double perovskite Pr2CoTiO6
functional: ML-r2SCAN+U
hole mass: 6.5 m_e

YSeF (yttrium fluoroselenide) (space group Cmcm, orthorhombic)
functional: ML-DFT-r2SCAN
hole mass: 0.62 m_e

Li4CoF7 (space group P1)
functional: ML-r2SCAN+U
hole mass: 28.9 m_e

RbBiSnS3 (space group P2_1/m, monoclinic)
functional: ML-r2SCAN+rVV10
hole mass: 1.53 m_e

Fr2LiI5 (space group P4/mmm, tetragonal)
functional: ML-r2SCAN+U+rVV10
hole mass: 0.93 m_e

CdFeGaO4 (space group Imma, orthorhombic)
functional: ML-r2SCAN+U
hole mass: 2.09 m_e

MgZnBeS3 (space group P2_1/c, monoclinic)
functional: ML-r2SCAN+rVV10
hole mass: 1.19 m_e

Ga8As7P (space group F-43m, cubic)
functional: ML-DFT-r2SCAN
hole mass: 0.38 m_e

Ge18H6Ca3O12 (space group R-3, rhombohedral)
functional: ML-r2SCAN+rVV10
hole mass: 0.81 m_e

K3TlW2S8 (space group R-3c, rhombohedral)
functional: ML-r2SCAN+rVV10
hole mass: 1.58 m_e

SrAgAsO4 (space group P-1, triclinic)
functional: ML-DFT-r2SCAN
hole mass: 3.8 m_e

TaNb3Cu10Te9S6 (space group Pnma, orthorhombic)
functional: ML-DFT-r2SCAN
hole mass: 0.83 m_e

Ba3Ge2Si2Se (space group I4cm, tetragonal)
functional: ML-DFT-r2SCAN
hole mass: 0.78 m_e

BiCrTeO6 (space group P-31c, trigonal)
functional: ML-r2SCAN+U
hole mass: 3.3 m_e

KRb5Cl6 (space group C2/m, monoclinic)
functional: ML-DFT-r2SCAN
hole mass: 5.0 m_e

MnGaV2O6 (space group P1, triclinic)
functional: ML-r2SCAN+U
hole mass: 5.6 m_e